Estimates, from a fitted model

ML-estimated band gap of Ag0.5Ge0.3Si0.7Pb1.75S4 is 1.20 eV at RT.
ML-estimated band gap of the iron calcium lead oxide Fe0.97Ca0.03PbO3 is 1.46 eV at RT.
ML-estimated band gap of CuAlTe1.4Hf0.6 is 1.53 eV at RT.
ML-estimated band gap of Bi0.95B0.05MnO3 is 0.54 eV at RT.
ML-estimated band gap of Ta2Ni0.92Co0.08Se5 (Cmcm) is 0.45 eV at RT.
ML-estimated band gap of the praseodymium niobium sulfide PrNbS4 is 1.91 eV at RT.
ML-estimated band gap of Ca9Sr5NbAs3N8 is 1.82 eV at RT.
ML-estimated band gap of Sr2Ni0.37Zn0.63TeO6 is 4.03 eV at RT.
ML-estimated band gap of HfTi2Se6 is 0.79 eV at RT.
ML-estimated band gap of Sb0.53Bi0.47SeI (Pnma) is 1.47 eV at RT.
ML-estimated band gap of the zirconium scandium silver selenide ZrScAgSe4 is 1.68 eV at RT.
ML-estimated band gap of FeGe2O3 is 2.25 eV at RT.